Rough figures, taken from calculations and perturbed at random

## Si2N2O (Cmc21, No. 36), N monovacancy complexed with a Si monovacancy (VN–VSi)
approximate HSE results
remark: v_N–v_Si can rearrange into a lower defect
double donor level (+2/+1) above Ev: -0.3 eV

## ordered zinc-blende SiGe, Na interstitial migration, +1 charge state
approximate r²SCAN results
migration energy (Em) for three-dimensional transport: 0.54 eV

## monoclinic HfO2 (P21/c), Al on Hf's site next to a vacancy of O
approximate HSE results
pair binding energy for (Al_Hf–V_O)′ formed from Al_Hf′ + V_O× (energy cost of separating the pair): 0.1 eV

## zinc-blende GaAs, B incorporated on the Ga sublattice complexed with Si incorporated on the As sublattice (BGa–SiAs)
approximate HSE results
remark: B_Ga–Si_As(-1) can rearrange into a lower defect
pair binding energy for neutral defects (energy cost of separating the pair): 0.4 eV

## 2H-WSe2 (P63/mmc, No. 194), Cl incorporated on the Se sublattice complexed with Cl incorporated on the Se sublattice (ClSe–ClSe)
approximate HSE results
pair binding energy for (Cl_Se–Cl_Se)× formed from Cl_Se× + Cl_Se× (energy cost of separating the pair): 0.54 eV

## 4H-SiC, Cl incorporated on the C sublattice complexed with P incorporated on the C sublattice (ClC–PC)
approximate HSE results
pair binding energy for (Cl_C–P_C)•• formed from Cl_C• + P_C• (energy cost of separating the pair): -0.19 eV

## C (Fd-3m), O on C's site next to Sn on C's site
approximate HSE results
double acceptor level (−1/−2) above Ev: 3.64 eV

## alpha-Al2O3 (R-3c), C on O's site next to a vacancy of O
approximate HSE results
remark: C_O–v_O(+5) can rearrange into a lower defect; C_O–v_O(+5) may not be converged
pair binding energy for (C_O–V_O)••••• formed from C_O••• + V_O•• (energy cost of separating the pair): -1.45 eV

## alpha-quartz SiO2 (P3221, No. 154), B incorporated on the Si sublattice complexed with Ga incorporated on the Si sublattice (BSi–GaSi)
approximate HSE results
pair binding energy for (B_Si–Ga_Si)′ formed from B_Si× + Ga_Si′ (energy cost of separating the pair): 0.67 eV

## wurtzite AlN, Ga incorporated on the Al sublattice complexed with a N interstitial (Ga_Al–N_i)
approximate HSE results
donor level (+1/0) above Ev: 2.23 eV

## diamond cubic Si, interstitial C atom complexed with an interstitial C atom (C_i–C_i)
approximate HSE results
pair binding energy for EF at the VBM (energy cost of separating the pair): 2.09 eV

## tetragonal TiSrO3, Hf interstitial migration, +4 charge state
approximate r²SCAN results
migration energy (Em) for three-dimensional transport: 2.8 eV